At the ML-r2SCAN+rVV10, against HSE06's band edges level, an interstitial fluorine atom (F<sub>i</sub>) in trigonal Bi<sub>4</sub>GeS<sub>7</sub> (P-3m1) shows an energy separation between the deepest defect level and the nearest band edge of 0.31 eV.